Properties predicted by machine learning for materials that may not exist (not simulated directly)

With ML-r2SCAN+rVV10 with HSE06 band edges, we obtain for the tetragonal NbP(101)/cubic SrCl2(111) interface (remark: this method failed a lab check) a Schottky barrier height for electrons of 2.40 eV.

Calculations on the (210) surface of VCuSi in Pnma with ML-r2SCAN meta-GGA yield an E_surf of 1.77 J m⁻².

Calculations on BiY3S6 in P2_1/m, No. 11 (T/K = 300) with ML-r2SCAN+rVV10 yield a lattice contribution to thermal conductivity in the isotopically pure limit of 1.45 W m-1 K-1.

Calculations on the CaMoO4(112) (scheelite structure)–TiN(001) interface with ML-r2SCAN+rVV10 with HSE06 band edges yield a Schottky barrier height for electrons of 0.34 eV.

With ML-HSE06 hybrid DFT, we obtain for TaNa8AsO5 in P2_1/m, No. 11 an estimated energy gap of 2.01 eV.

With an ML model of a dielectric-dependent hybrid with spin–orbit coupling, we obtain for AgNbO3/Ca0.5Pb0.5SnO3 on Ba0.5Sr0.5TiO3(001) (remark: this method failed a lab check) a CBM of Ca0.5Pb0.5SnO3 relative to AgNbO3 of 1.29 eV.

With ML-r2SCAN with hybrid band edges, we obtain for an amorphous Zr0.7Ti0.3O1.22P0.52/Si gate stack (remark: a learned potential made the glass; this method failed a lab check) a CBM of Zr0.7Ti0.3O1.22P0.52 relative to Si of 0.52 eV.

Calculations on the (107) surface of RbTl2Sn2 in I4/mmm with ML-r2SCAN+rVV10 yield an E_surf of 0.47 J m⁻².